A fitted model's guesses for possibly hypothetical materials.

ML-r2SCAN+rVV10 gives a (01-12)-oriented surface of Zn15SnS16 (R3, No. 146) (from the bulk band edges) an ionization energy of 5.41 eV.
ML-DFT (r2SCAN) gives the (010) surface of SrSnF6 (P-1) (from the bulk band edges) an ionization energy of 9.90 eV.
ML-hybrid DFT (HSE06) predicts that the (11-20) surface of Pr3DyO6 (R-3) (from the bulk band edges) (remark: 4f levels left out) has an ionization energy of 5.07 eV.
ML-hybrid DFT (HSE06) predicts that a (10-1)-oriented surface of Be14Ga7Cu7Ag2Se29 (P2_1/m, No. 11) (from the bulk band edges) has an ionization energy of 5.48 eV.
ML-DFT (r2SCAN) predicts that the (101) surface of AsO2 (Pnna) (from the bulk band edges) has an ionization energy of 7.53 eV.
ML-r2SCAN+rVV10 predicts that the (101) surface of ZrC5O3NH4S (C2) (from the bulk band edges) has an ionization energy of 6.59 eV.
ML-r2SCAN+rVV10 gives a (121)-oriented surface of C7H10AgN3O3 (P-1, No. 2) (from the bulk band edges) an ionization energy of 5.78 eV.
ML-hybrid DFT (HSE06) predicts that a (001)-oriented surface of Zn2ScTi2TaO10 (Pmmn, No. 59) (from the bulk band edges) has an ionization energy of 7.87 eV.
ML-hybrid DFT (HSE06) predicts that a (0001)-oriented surface of CaAlAsO (P6_3mc, No. 186) (from the bulk band edges) has an ionization energy of 4.35 eV.
ML-hybrid DFT (HSE06) gives a (011)-oriented surface of Ga3SiN4F (Pnma, No. 62) (from the bulk band edges) an ionization energy of 7.41 eV.
ML-hybrid DFT (HSE06) gives a (01-12)-oriented surface of CuAlO2 (cuprous aluminate) (R-3m, No. 166) (from the bulk band edges) an ionization energy of 5.71 eV.
ML-DFT (r2SCAN) predicts that the (101) surface of Li3FeN2 (Pmma) (from the bulk band edges) has an ionization energy of 2.88 eV.
ML-DFT (r2SCAN) predicts that a (20-1)-oriented surface of Ba2ZnB2S6 (C2/m, No. 12) (from the bulk band edges) has an ionization energy of 5.79 eV.
ML-hybrid DFT (HSE06) predicts that a (001)-oriented surface of NiNbO3F (C2/m, No. 12) (from the bulk band edges) has an ionization energy of 8.03 eV.
ML-DFT (r2SCAN) gives a (001)-oriented surface of HfV4S8 (C2, No. 5) (from the bulk band edges) an ionization energy of 4.42 eV.
ML-hybrid DFT (HSE06) predicts that the (10-10) surface of LiRaAs (P63/mmc) (from the bulk band edges) has an ionization energy of 3.06 eV.
ML-r2SCAN+U predicts that a (11-4)-oriented surface of CeV3O8 (Cm, No. 8) (from the bulk band edges) has an ionization energy of 5.28 eV.
ML-DFT (r2SCAN) predicts that a (110)-oriented surface of Ga4CaO7 (Pmn2_1, No. 31) (from the bulk band edges) has an ionization energy of 7.53 eV.
ML-r2SCAN+U gives the (001) surface of YCrF5 (P21/c) (from the bulk band edges) an ionization energy of 5.46 eV.
ML-DFT (r2SCAN) gives a (100)-oriented surface of PuSCl (P4/nmm, No. 129) (from the bulk band edges) an ionization energy of 4.93 eV.
ML-hybrid DFT (HSE06) predicts that a (01-11)-oriented surface of Mn2TiO6 (P-3m1, No. 164) (from the bulk band edges) has an ionization energy of 8.42 eV.
ML-r2SCAN+U+rVV10 gives a (001)-oriented surface of ZrCl2·2H2O (C2/m, No. 12) (from the bulk band edges) an ionization energy of 7.20 eV.
ML-DFT (r2SCAN) predicts that a (112)-oriented surface of CsK2TcO4 (I-42m, No. 121) (from the bulk band edges) has an ionization energy of 2.47 eV.
ML-r2SCAN+rVV10 gives a (010)-oriented surface of ordered Hg0.5Zn0.5Te0.5Se0.5 (Cc, No. 9) (from the bulk band edges) an ionization energy of 5.37 eV.
ML-hybrid DFT (HSE06) gives the (110) surface of NaIO4 (I41/a) (from the bulk band edges) an ionization energy of 9.49 eV.
ML-hybrid DFT (HSE06) gives a (10-11)-oriented surface of ThHf2S6 (P-31m, No. 162) (from the bulk band edges) an ionization energy of 6.84 eV.
ML-DFT (r2SCAN) predicts that a (10-1)-oriented surface of Sr2ScN2I (P2_1/m, No. 11) (from the bulk band edges) has an ionization energy of 3.51 eV.
ML-hybrid DFT (HSE06) gives a (100)-oriented surface of Cs2LiMnF6 (C2/m, No. 12) (from the bulk band edges) an ionization energy of 5.97 eV.
ML-DFT (r2SCAN) predicts that a (001)-oriented surface of La2Te4O11 (C2/c, No. 15) (from the bulk band edges) has an ionization energy of 5.71 eV.
ML-hybrid DFT (HSE06) predicts that a (001)-oriented surface of LiYO2 (C2/c, No. 15) (from the bulk band edges) has an ionization energy of 5.82 eV.
ML-r2SCAN+rVV10 gives a (110)-oriented surface of Ba2Cd2P3 (Pc, No. 7) (from the bulk band edges) an ionization energy of 3.25 eV.
ML-r2SCAN+rVV10 predicts that a (011)-oriented surface of BaMg2S3 (Immm, No. 71) (from the bulk band edges) has an ionization energy of 4.08 eV.